Cu2HgGeSe3S(010) in Cm | ML-RPBE | adsorption energy of OOH by RPBE: 3.92 eV
In3Te in P4/mmm, (113) surface | ML-RPBE | adsorption energy of COOH by RPBE: 0.29 eV